About these data: all values are estimated by a machine-learned model of the named method and are neither calculated nor measured. Some random noise has been added.

The short answer is that the ML-HSE06 hybrid DFT capture energy (drop in energy on adding one neutral interstitial to the neutral cluster) for one vanadium atom in an interstitial position attached to a vacancy with two Sn on neighbouring lattice sites in Si-I is about 2.3 eV.
The value we adopt for the ML-r2SCAN meta-GGA interface segregation energy (lowest-energy interface site minus semiconductor bulk site) of boron on a host lattice site sitting between the Cu film and the Si(111) surface (remark: an idealized interface) is -0.16 eV.
Estimated binding energy (energy cost of separating the pair) for neutral defects for Si on La's site next to Ti on La's site in hexagonal La2O3 (P-3m1) (ML-HSE06 hybrid DFT): about -0.6 eV.
The pairing energy (energy cost of separating the pair) for neutral pair from neutral constituents for the Cu_Si–Y_Ge complex in zinc-blende SiGe (F-43m, cubic, atomically ordered alloy), according to ML-HSE06 hybrid DFT, is 2.2 eV.
For reference, the ML-r2SCAN meta-GGA impurity-modified work of separation for Cd(0001) in contact with Al$_2$O$_3$(100) (β-gallia type) across an interface containing 9.2e14 oxygen atoms per square centimetre (remark: not checked against measurements) is 0.4 J/m².
Using ML-HSE06 hybrid DFT, we find that the binding energy for neutral defects (positive means attraction) for Pd_Ti-F_O in anatase O₂Ti (I4₁/amd) is about 3.77 eV.
In the case of In on Si's site next to interstitial Pd in zinc-blende SiGe (F-43m, an ordered alloy), the binding energy (positive means attraction) for neutral pair from neutral constituents from ML-HSE06 hybrid DFT is 0.8 eV.
Within the ML-HSE06 hybrid DFT approximation, the trap binding energy (last interstitial only, all species neutral, positive if trapped) for diamond cubic Si containing a single palladium interstitial attached to a vacancy decorated with four Ge on adjacent substitutional sites takes the value 3.3 eV.
Evaluating the relaxed interfacial work of separation for an interface holding 4.0 atoms of oxygen per square nanometre between Nb(110) and B-type pentoxide-structured Nb$_2$O$_5$(111) (remark: not checked against measurements) with ML-r2SCAN meta-GGA gives about 1.29 J/m².
We report the ML-HSE06 hybrid DFT pair binding energy (neutral defects, isolated defects minus complex) for Sn on Si's site next to Zn on Si's site in zinc-blende SiGe (F-43m, an ordered alloy) as about 0.14 eV.
We report the ML-HSE06 hybrid DFT complex binding energy for neutral defects (positive if bound) for a Be-for-Si substitution complexed with a Be-for-Ge substitution in zinc-blende Si₀.₅Ge₀.₅ (atomically ordered alloy) as 0.5 eV.
For a substitutional vanadium impurity at the Zr site complexed with the Li interstitial in baddeleyite (zirconia), the pair binding energy for neutral defects (positive if bound) at the ML-HSE06 hybrid DFT level of theory is about 1.2 eV.
